Approximate values from a learned model for known or invented materials (not calculations):

an ML model of a dielectric-dependent hybrid with spin–orbit coupling predicts that the β-Al₀.₅In₀.₂₅Ga₁.₂₅O₃/β-(Al₀.₇₅In₀.₂₅)₂O₃ interface, pseudomorphic on β-Al₀.₂₅In₀.₅Ga₁.₂₅O₃(001) (remark: this method failed a lab check) has a hole barrier from the first layer into the second of 0.41 eV.
an ML model of a dielectric-dependent hybrid with spin–orbit coupling gives the KSbO₃/Ca₀.₅Pb₀.₅Sn₀.₇₅Ge₀.₂₅O₃ interface, pseudomorphic on KTa₀.₅Sb₀.₅O₃(001) (remark: this method failed a lab check) a hole barrier from the first layer into the second of -1.08 eV.
an ML model of a dielectric-dependent hybrid with spin–orbit coupling predicts that LaScO3/LaGaO3 on BiScO3(001) (remark: this method failed a lab check) has a hole barrier from the first layer into the second of -0.05 eV.
an ML model of a dielectric-dependent hybrid with spin–orbit coupling predicts that the PbSnO₃/La₀.₅Y₀.₅ScO₃ interface, pseudomorphic on K₀.₅Na₀.₅Ta₀.₇₅Nb₀.₂₅O₃(001) (remark: this method failed a lab check) has a hole barrier from the first layer into the second of 0.49 eV.
an ML model of a dielectric-dependent hybrid with spin–orbit coupling predicts that the SrSnO₃/PbHfO₃ interface, pseudomorphic on GdScO₃(001) (remark: this method failed a lab check) has a hole barrier from the first layer into the second of -1.49 eV.
an ML model of a dielectric-dependent hybrid with spin–orbit coupling predicts that β-Al1.25Ga0.75O3/β-Al0.25In0.5Ga1.25O3 on β-Ga2O3(001) (remark: this method failed a lab check) has a hole barrier from the first layer into the second of -0.39 eV.
an ML model of a dielectric-dependent hybrid with spin–orbit coupling predicts that the LaScO₃/CaSnO₃ interface, pseudomorphic on GdScO₃(001) (remark: this method failed a lab check) has a hole barrier from the first layer into the second of 0.86 eV.
an ML model of a dielectric-dependent hybrid with spin–orbit coupling predicts that the SrZrO₃/Ba₀.₅Sr₀.₅GeO₃ interface, pseudomorphic on NaTaO₃(001) (remark: this method failed a lab check) has a hole barrier from the first layer into the second of -0.57 eV.
an ML model of a dielectric-dependent hybrid with spin–orbit coupling gives the β-AlIn₀.₅Ga₀.₅O₃/β-AlIn₀.₂₅Ga₀.₇₅O₃ interface, pseudomorphic on β-In₀.₂₅Ga₁.₇₅O₃(010) (remark: this method failed a lab check) a hole barrier from the first layer into the second of -0.01 eV.
an ML model of a dielectric-dependent hybrid with spin–orbit coupling gives the β-Al₁.₂₅In₀.₅Ga₀.₂₅O₃/β-(Al₀.₇₅In₀.₂₅)₂O₃ interface, pseudomorphic on β-Al₁.₂₅In₀.₅Ga₀.₂₅O₃(−201) (remark: this method failed a lab check) a hole barrier from the first layer into the second of 0.16 eV.
an ML model of a dielectric-dependent hybrid with spin–orbit coupling gives the NaTa₀.₂₅Nb₀.₇₅O₃/La₀.₅Bi₀.₅ScO₃ interface, pseudomorphic on Ba₀.₅Pb₀.₅Sn₀.₅Ti₀.₅O₃(001) (remark: this method failed a lab check) a hole barrier from the first layer into the second of -0.53 eV.
an ML model of a dielectric-dependent hybrid with spin–orbit coupling gives the PbHfO₃/NaTa₀.₅Nb₀.₅O₃ interface, pseudomorphic on Y₀.₅Bi₀.₅ScO₃(001) (remark: this method failed a lab check) a hole barrier from the first layer into the second of 0.81 eV.
an ML model of a dielectric-dependent hybrid with spin–orbit coupling gives KNbO3/KSbO3 on LSAT(001) (remark: this method failed a lab check) a hole barrier from the first layer into the second of 0.43 eV.
an ML model of a dielectric-dependent hybrid with spin–orbit coupling gives the β-(Al₀.₆₂₅Ga₀.₃₇₅)₂O₃/β-(Al₀.₃₇₅Ga₀.₆₂₅)₂O₃ interface, pseudomorphic on β-AlIn₀.₅Ga₀.₅O₃(−201) (remark: this method failed a lab check) a hole barrier from the first layer into the second of -0.16 eV.
an ML model of a dielectric-dependent hybrid with spin–orbit coupling gives the CaZr₀.₅Ge₀.₅O₃/SrTiO₃ interface, pseudomorphic on SrSnO₃(001) (remark: this method failed a lab check) a hole barrier from the first layer into the second of -0.79 eV.
an ML model of a dielectric-dependent hybrid with spin–orbit coupling gives β-Al0.75In0.25GaO3/β-Al0.75In0.5Ga0.75O3 on β-Al0.5In0.5GaO3(001) (remark: this method failed a lab check) a hole barrier from the first layer into the second of -0.03 eV.
an ML model of a dielectric-dependent hybrid with spin–orbit coupling predicts that the KNbO₃/Y₀.₅Bi₀.₅ScO₃ interface, pseudomorphic on Ba₀.₅Pb₀.₅HfO₃(001) (remark: this method failed a lab check) has a hole barrier from the first layer into the second of -0.25 eV.
an ML model of a dielectric-dependent hybrid with spin–orbit coupling predicts that the β-Al₀.₂₅In₀.₂₅Ga₁.₅O₃/β-(Al₀.₇₅In₀.₂₅)₂O₃ interface, pseudomorphic on β-Al₁.₅In₀.₂₅Ga₀.₂₅O₃(010) (remark: this method failed a lab check) has a hole barrier from the first layer into the second of 0.27 eV.
an ML model of a dielectric-dependent hybrid with spin–orbit coupling gives the PbSn₀.₂₅Ti₀.₇₅O₃/YLuO₃ interface, pseudomorphic on SrTiO₃(001) (remark: this method failed a lab check) a hole barrier from the first layer into the second of 0.51 eV.
an ML model of a dielectric-dependent hybrid with spin–orbit coupling gives the β-(In₀.₁₂₅Ga₀.₈₇₅)₂O₃/β-(Al₀.₃₇₅Ga₀.₆₂₅)₂O₃ interface, pseudomorphic on β-Al₀.₇₅Ga₁.₂₅O₃(010) (remark: this method failed a lab check) a hole barrier from the first layer into the second of -0.02 eV.
an ML model of a dielectric-dependent hybrid with spin–orbit coupling gives the YInO₃/PbZrO₃ interface, pseudomorphic on La₀.₅Bi₀.₅Al₀.₂₅In₀.₇₅O₃(001) (remark: this method failed a lab check) a hole barrier from the first layer into the second of -0.66 eV.
an ML model of a dielectric-dependent hybrid with spin–orbit coupling predicts that K0.5Na0.5TaO3/NaTaO3 on BaZr0.75Sn0.25O3(001) (remark: this method failed a lab check) has a hole barrier from the first layer into the second of 0.05 eV.
an ML model of a dielectric-dependent hybrid with spin–orbit coupling predicts that the BaSn₀.₂₅Ti₀.₇₅O₃/PbHf₀.₅Ti₀.₅O₃ interface, pseudomorphic on NdGaO₃(001) (remark: this method failed a lab check) has a hole barrier from the first layer into the second of -1.17 eV.
an ML model of a dielectric-dependent hybrid with spin–orbit coupling gives the β-Al₀.₇₅In₀.₂₅GaO₃/β-(In₀.₁₂₅Y₀.₈₇₅)₂O₃ interface, pseudomorphic on β-Al₀.₂₅Ga₁.₇₅O₃(−201) (remark: this method failed a lab check) a hole barrier from the first layer into the second of -0.10 eV.